# A fitted model's guesses for known or invented materials (not first-principles results)

We ran ML-r2SCAN+U on the rhodium molybdenum oxide Rh2Mo3O12 (space group R-3) and found that its estimated hydrostatic deformation potential of the lowest direct gap (dE/d ln V) is -0.55 eV.